Rough figures, taken from calculations and perturbed at random.

The approximate r2SCAN prediction for the grain boundary segregation energy for the lowest-energy site of the P impurity in Ta at T = 450 K is about -3.0 eV.
Approximate PBE0 predicts the E(+1/-1) - E_VBM for H_{i} in hexagonal La2O3 to be about 4.13 eV.
Approximate HSE06 puts the metastable E_CBM - E(-3/-4) for the H_{i}–F_{O} pair in hafnon (HfSiO4) (remark: some electrons of F_O–H_i(-4) may be the host's own) at 0.2 eV.
Turning to Ge2Sb2Te5(0001) grown on NaAlF4(010), the approximate r2SCAN+rVV10 work of interfacial separation amounts to 0.4 J/m2.
At the approximate r2SCAN with HSE06 band edges level, the φBp for the interface between LaPt2 and GaN(000-1) (remark: this method failed its lab check) is 0.54 eV.
With exchange and correlation described by approximate r2SCAN+rVV10 with HSE06 band edges, the CBO (KDyS2 − Ba3As14) for the KDyS2(0001)/Ba3As14(010) heterojunction (remark: 4f levels left out) is 2.83 eV.
If you need the lowest energy found at a separation of 3.08 Å relative to the nearest-neighbor pair (charge state +1) for the Y_{Al}–O_{N} pair in wurtzite AlN, approximate r2SCAN gives about 0.85 eV.
Property: E_bind for neutral defects (isolated defects minus complex); system: the V_{O}–Cu_{Zn} pair in wurtzite ZnO; approximate HSE06 value: 0.18 eV.
The CBO (PtS2 − MoTeSe) that approximate r2SCAN+rVV10 with HSE06 band edges assigns to PtS2 on MoTeSe is about -0.08 eV.
For the E(+4/0) - E_VBM of C on Al's site next to N on O's site in α-Al2O3 (R-3c) (remark: C_Al–N_O(+4) has rearranged away from the named sites), approximate HSE06 yields about 1.00 eV.
Applied to the junction between GaN and InAlN (18.75% In) grown on ZnO(0001) (remark: this method failed a lab check: barrier for holes), approximate HSE06 + SOC gives the VBO (GaN − In0.1875Al0.8125N) as 0.3 eV.
With approximate HSE06 + SOC, the change in electron barrier height (ΔΦB,n) for wide sample 3 of the a-Ti0.50(Si,Ge)0.50/Si0.5Ge0.5 contact stack with S in place of Si in the film (site 7, coordination shell of 7 Ti, 2 Ge and 1 Si) is about 0.0 eV.
The change in electron barrier height (ΔΦB,n) for the indium dopant replacing germanium at site 3 of atomic plane 2 (coordinated by 3 Ge and 1 Si) at the interface between Si0.5Ge0.5 and amorphous Ti0.50(Si,Ge)0.50, sample 21, according to approximate r2SCAN (Ansatz, unrelaxed, spin orbit: False), is about 0.2 eV.
Based on approximate r2SCAN, the migration barrier ΔEm in all three dimensions (upper limit) for vacancy-assisted diffusion of substitutional Ni on Be sites in wurtzite BeO (doubly negative, unpaired electrons: 2) is estimated at about 1.32 eV.
